| Compound | Functional | Remark | n-type Schottky barrier [eV] |
|---|---|---|---|
| cubic YNiBi (110) contacted by orthorhombic Mo2C (010) | ML-r²SCAN+rVV10 with HSE06 band edges | this method failed a lab check | 0.20 |
| Pm-3n Nb3Sn(110) on Pbca HfO2(011) | ML-r²SCAN+rVV10 with HSE06 band edges | this method failed a lab check | 1.45 |